ML-HSE06 gives LaTiTeO6 (P312) an estimated energy gap of 0.25 eV.

ML-HSE06 predicts that AuNbSe3 (Cmcm) has an estimated energy gap of 0.00 eV.

ML-HSE06 predicts that SnNbF6 (P-1) has an estimated energy gap of 2.36 eV.

ML-HSE06 gives GaBi3 (R-3m) an estimated energy gap of 0.00 eV.

ML-HSE06 gives CaSm2W4O16 (C2/c) (remark: 4f levels left out) an estimated energy gap of 5.38 eV.

ML-HSE06 predicts that MoOF3 (Cmcm) has an estimated energy gap of 1.24 eV.

ML-HSE06 predicts that RuSi4Ti4 (P1) has an estimated energy gap of 0.00 eV.

ML-G0W0 with spin-orbit coupling predicts that In13I17 (C2) has an estimated energy gap of 2.06 eV.